Provenance: each value below was estimated by a machine-learned model emulating the named method, and none was calculated or measured. Some random noise has been added.

Turning to one Mn atom in an interstitial position at the interface of Si(111) with an overlayer of Ga (remark: an idealized interface), the surrogate r2SCAN segregation energy (best interface site versus semiconductor bulk, negative values favour pile-up) amounts to -1.9 eV.
Note on an interface between ScPd (relaxed from COD 1523179) and Ge(111) containing the Be-on-Ge substitution (remark: an idealized interface): interfacial dopant segregation energy with surrogate r2SCAN is -1.03 eV.
For reference, the surrogate r2SCAN solute segregation energy (energy with the dopant at its preferred interface site less that with it in the semiconductor) for the Y/Si(111) heterointerface hosting As at a site normally held by Si (remark: an idealized interface) is about -2.7 eV.
The predicted segregation energy per atom (most stable interface position minus a position inside the semiconductor) for interstitial Ag at the amorphous Y0.9Hf0.1O1.55/SiGe3(001) interface (remark: an idealized interface; a learned potential made the glass), using surrogate r2SCAN, is -2.2 eV.
For one Fe atom in an interstitial position where Pt7Cu meets Si(110) (remark: an idealized interface), surrogate r2SCAN gives the dopant segregation energy (best interface site relative to the semiconductor interior, negative if the interface is preferred) as -1.9 eV.
